Estimates, from a fitted model

For each compound: ML-estimated volume per atom [Å³]; ML-estimated Debye temperature Θ_D [K]; ML-estimated thermal conductivity [W/mK]
KTa3Ge2 | 20.5 239 11.8
CdTl2O4 | 14.34 241 3.68
V3Zn2AgO8 | 10.88 463 2.46
AgTbF7 | 14.33 207 1.27
KAg2C4Cl3O6 | 16.37 211 1.04
NaAlS2 | 22.0 315 3.18
YAs0.8P0.2O4 | 12.72 501 7.5
InAgSe | 22.8 172 0.63